Neural-network predictions (not first-principles results)

ML-r²SCAN+rVV10 run on amorphous tantalum-arsenic-selenium (51 at.% Ta, 34 at.% As and 15 at.% Se) (remark: a learned potential made the glass) finished: mass density ρm = 10.96 g cm⁻³